At the ML-r²SCAN+rVV10 with HSE06 band edges level, the Pmn21 Ag3AsS4(110)/Fd-3m C(111) heterojunction shows a valence band discontinuity ΔE_v (positive if higher in Ag3AsS4) of 1.03 eV. According to ML-r²SCAN+rVV10 with HSE06 band edges, F-43m CuI(110) on R-3m CaCN2(01-12) has a valence band discontinuity ΔE_v (positive if higher in CuI) of 1.18 eV.